Estimates for ideal, clean interfaces

I4/mmm K2HgO2(110) on Pbca ZnAs(001) by ML-predicted r²SCAN+rVV10 → work of separation per unit area 0.7 J/m^2
I4/mcm W5Si3(110) on Pm-3n V3Sn(110) by ML-predicted r²SCAN+rVV10 → work of separation per unit area 5.8 J/m^2